# Estimates from a network trained on simulations (not first-principles results)

With ML-r2SCAN with HSE06 band edges, we obtain for N-site O (ON) in Ga$_{2}$GeN$_{4}$Zn [I$\bar{4}$2m] (remark: further charges may be stable) an ε(1+/0) − E$_{v}$ of 3.02 eV.

With ML-r2SCAN with HSE06 band edges, we obtain for O-site Cl (ClO) in 6H-Ba$_{4}$O$_{9}$Ta$_{2}$ [P6$_{3}$/m] (remark: further charges may be stable) an ε(1+/0) − E$_{v}$ of 4.35 eV.

With ML-DD-RSH-CAM, we obtain for a vacancy on the P sublattice (VP) in Ag$_{4}$P$_{12}$Zn [P2$_{1}$/c] (remark: further charges may be stable) an ε(1+/0) − E$_{v}$ of 0.52 eV.

Calculations on a vacancy on the S sublattice (VS) in CaS$_{3}$Se [P2$_{1}$/m] with ML-HSE06 hybrid DFT (remark: further charges may be stable) yield an ε(1+/0) − E$_{v}$ of 0.43 eV.